Rough figures, taken from calculations and perturbed at random

Compound; Symmetry; System; Functional; Remark; Result
monoclinic HfO2; P21/c; N atom occupying an O site paired with substitutional Sn on the Hf sublattice; approximate HSE06; -; +4/+2 charge-state transition energy above the VBM 1.68 eV
4H-SiC; -; phosphorus in place of one carbon atom next to a vacancy on the silicon site; approximate HSE06; "P_C–v_Si(0) can rearrange into a lower defect; P_C–v_Si(-1) can rearrange into a lower defect; P_C–v_Si can rearrange into a lower defect"; thermodynamic charge transition level (0/-1) from the valence band 1.46 eV